The numbers that follow are not calculations or measurements: all are machine-learned estimates of what the specified method would give. Some random noise has been added.

In the case of the vacancy-dopant cluster Se3V in silicon, the full dissociation energy (cost of separating the cluster into a vacancy and individual dopants, all neutral) from ML-predicted HSE06 is 7.9 eV.
As for Na substituting for Ge paired with substitutional Ta on the Ge site at nearest-neighbour distance in quartz-type GeO2, the defect-pair binding energy (all species neutral, positive for attraction) with ML-predicted HSE06 comes out at 3.7 eV.
In this work, the complex binding energy (sum of the two neutral formation energies minus that of the neutral pair) for Si substituting for Te as a nearest neighbour of Re occupying one Cd site in zinc-blende CdTe at the ML-predicted HSE06 level is about 2.2 eV.
The value we adopt for the ML-predicted r2SCAN dopant segregation energy of a substitutional Mg atom located at the Si3Ge(001)/amorphous Ta0.8B0.2O2.3 boundary (remark: an idealized interface; a learned potential made the glass) is -2.85 eV.
The dopant segregation energy (positive if the dopant prefers the semiconductor interior to every interface site) for a single C interstitial at the buried interface of Al-covered Ge(111) (remark: an idealized interface), according to ML-predicted r2SCAN, is about -3.08 eV.
Going by ML-predicted r2SCAN, the best-site segregation energy for P on the Si sublattice located at the SiGe(001)/CaSi boundary (remark: an idealized interface) should be about -1.7 eV.
We consider the 1NN complex of the F_Ge substitutional defect with substitutional Ba on the Ge site in SiGe, ordered as zinc blende (the real alloy is random), for which the ML-predicted HSE06 neutral-state binding energy is 3.4 eV.
Turning to the 1NN complex of P occupying one O site with an interstitial Hf atom in rhombohedral LaAlO3, the ML-predicted HSE06 pair binding strength (energy by which the neutral pair lies below its separate neutral constituents) amounts to about 5.3 eV.
We report the ML-predicted HSE06 complex binding energy (sum of the two neutral formation energies minus that of the neutral pair) for a pair of adjacent defects in hafnon, HfSiO4 comprising the Cu interstitial and a single Ru interstitial as 0.0 eV.
Modelling Ge (Fd-3m) containing interstitial N attached to a vacant site bordered by three Te in substitutional positions with ML-predicted HSE06, one finds that the interstitial trapping energy (energy before capture minus energy after, neutral charge states throughout) is 1.27 eV.
The ML-predicted HSE06 data give the defect-pair binding energy for the Nb_Si substitutional defect paired with the Mn_i defect at nearest-neighbour distance in SiGe (F-43m) (remark: all defects neutral) as about 1.2 eV.
The separation energy per unit area (after relaxation, impurity kept on the side that minimizes the energy) for TaN(001) (rock salt structure) coated with Al3Sc(111), with B at a coverage of 0.70 ML at the boundary (remark: not checked against measurements), according to ML-predicted r2SCAN, is about 1.83 J/m².
Our ML-predicted r2SCAN estimate of the interface segregation energy (lowest-energy interface site minus semiconductor bulk site) for interstitial Li at the interface that Si(001) forms with HfB2 (remark: an idealized interface) is -0.51 eV.
